This document contains no calculations or measurements, only machine-learned estimates of what each named method would give. Some random noise has been added.

In ML-HSE06, the pairwise binding energy associated with As substituting for N and P occupying one N site side by side in Si3N4 (P63/m) (remark: all defects neutral) is 0.8 eV.
The ML-r2SCAN dopant segregation energy (positive if the dopant prefers the semiconductor interior to every interface site) for an interstitial N atom in the interfacial region of YGe/Si(001) (remark: an idealized interface) is -3.1 eV.
The table lists the ML-r2SCAN interfacial dopant segregation energy for an interstitial Ta atom sitting between the Ti3Au film and the Si(001) surface (remark: an idealized interface) as -3.3 eV.
Evaluating the relaxed work of separation for the interface between Pb(111) and Zr-ended Zr2SnC(0001) (211 MAX structure) containing N at a coverage of 1.29 ML (remark: not checked against measurements) with ML-r2SCAN gives about 0.8 J/m².
Checked the ML-HSE06 pair binding energy for a pair of adjacent defects in SiGe (F-43m) comprising a single Zr interstitial and Hf at a site normally held by Ge (remark: all defects neutral) and got about 1.0 eV.
